Estimates, from a fitted model

# ML-estimated coefficient of linear thermal expansion [ppm/K]; ML-estimated Debye temperature [K]; ML-estimated thermal conductivity [W/(cm K)]
Co0.29Zn0.71O: 10.3, 450, 0.066
SbSeF5O2: 27.8, 210, 0.0123
Al2Ge4FeH2S13: 9.7, 270, 0.0153
Mg5Cd6S11: 4.3, 260, 0.050
AlInO3: 6.6, 610, 0.137
Gd0.98Nd0.02VO4: 4.7, 400, 0.080
ErNbVGe: 9.2, 280, 0.088
GdCr0.9Mg0.1O3: 8.4, 520, 0.0375
Ge2Pd: 14.5, 260, 0.246
La6Te2O15: 9.4, 400, 0.0208
Sr4TeP2: 15.4, 240, 0.0123
Cs3Ba2Ga15Sn2S28: 11.9, 240, 0.0082
Nb5Te8: 13.9, 190, 0.0219
Zr2Al0.2Sb0.8C: 9.0, 410, 0.151
Ru0.95Sb0.05: 7.0, 500, 0.56
Zr2OF: 9.9, 410, 0.0482
NdBi0.8Lu1.2BrO4 (No. 123): 12.2, 290, 0.0154
CeCu2Si0.55Ge1.45: 14.3, 320, 0.172
Hf0.06Nb0.94C0.964: 7.5, 750, 0.428
Sb2Te5: 17.3, 150, 0.0110
Ba3Ti3Hg2F20: 17.7, 240, 0.0095
LaCr0.88Mg0.12O3: 8.8, 530, 0.0415
Tb3Bi5O12: 10.0, 290, 0.0150
RbH3C4SeN2O2: 28.0, 210, 0.0158
Sc2Ge2O7: 3.9, 560, 0.072
In4S12Sn3: 12.2, 230, 0.0125
Li24Ge136: 11.9, 320, 0.142
Pd3N2: 8.1, 320, 0.132
Ga2Cu3Ge3O12: 6.4, 500, 0.0478
ZrMoO4: 5.8, 580, 0.052
Dy6FeSb1.4Ce0.6: 11.9, 200, 0.0094
P3AsO9: 18.4, 390, 0.0244